Properties predicted by machine learning (not simulated directly)

When the Cr3Ge–β-Ga2O3(001) interface is calculated with ML-r2SCAN with HSE06 band edges (remark: this method failed a lab check), the Schottky barrier Φn is 0.70 eV.
When monoclinic K2Y2Zn3H2Cl14 [Cm] is calculated with ML-r2SCAN+rVV10, the effective mass of electrons is 3.4 m0.
When the VSn2–BeTe(110) interface is calculated with ML-r2SCAN meta-GGA, the interfacial energy σ is 0.75 J m⁻².
When the interface of K0.5Na0.5Ta0.5Sb0.5O3 with Sr0.5Pb0.5Hf0.5Ti0.5O3, pseudomorphic on KNbO3(001) is calculated with an ML model of a dielectric-dependent hybrid with spin–orbit coupling (remark: this method failed a lab check), the CBM of the second layer relative to the first layer is -0.16 eV.